Estimates from a network trained on simulations:

Formula & Space group & Functional & Result \\
\hline
Sr2Sc3GaSnS9 & P3m1 & ML-r²SCAN & direction-averaged coefficient of linear thermal expansion (CLTE) at room temperature 11 ×10⁻⁶ K⁻¹ \\
Ge3Sb4O12 & I-43d & ML-r²SCAN & direction-averaged coefficient of linear thermal expansion (CLTE) at room temperature 7 ×10⁻⁶ K⁻¹ \\
SnAu$_2$ & I4/mmm & ML-r²SCAN, quasi-harmonic to first order & mean linear thermal expansion coefficient at room temperature from r2SCAN 21 ×10⁻⁶ K⁻¹ \\
NaNi$_3$ & Pm$\bar{3}$m & ML-r²SCAN, quasi-harmonic to first order & mean linear thermal expansion coefficient at room temperature from r2SCAN 17 ×10⁻⁶ K⁻¹ \\
Ir5Te4 & I4/m & ML-r²SCAN & direction-averaged coefficient of linear thermal expansion (CLTE) at room temperature 9 ×10⁻⁶ K⁻¹ \\
Mg3ZnSe4 & P-43m & ML-r²SCAN, quasi-harmonic to first order & mean linear thermal expansion coefficient at room temperature from r2SCAN 6 ×10⁻⁶ K⁻¹ \\
Al$_5$Fe$_5$O$_4$ & Cmmm & ML-r²SCAN & direction-averaged coefficient of linear thermal expansion (CLTE) at room temperature 9 ×10⁻⁶ K⁻¹ \\
Y$_4$Ta$_3$Ga$_3$C$_2$ & P2$_1$3 & ML-r²SCAN & direction-averaged coefficient of linear thermal expansion (CLTE) at room temperature 8 ×10⁻⁶ K⁻¹ \\
Mg$_5$Bi$_2$ & C2/c & ML-r²SCAN+rVV10 & direction-averaged coefficient of linear thermal expansion (CLTE) at room temperature 21 ×10⁻⁶ K⁻¹ \\
RbGeSbTeSe & C2/m & ML-r²SCAN, quasi-harmonic to first order & mean linear thermal expansion coefficient at room temperature from r2SCAN 23 ×10⁻⁶ K⁻¹ \\
Sr$_4$GaP$_4$ & P4$_2$/nmc & ML-r²SCAN & direction-averaged coefficient of linear thermal expansion (CLTE) at room temperature 13 ×10⁻⁶ K⁻¹ \\
Sc2CaN3 & I4/mmm & ML-r²SCAN, quasi-harmonic to first order & mean linear thermal expansion coefficient at room temperature from r2SCAN 10 ×10⁻⁶ K⁻¹ \\